- K<sub>3</sub>Tl<sub>5</sub>Br<sub>8</sub> (R-3m), Tl vacancy: ML-r²SCAN+rVV10 with HSE06 band edges (remark: further charges may be stable) transition level above valence band (+1/0) 0.4 eV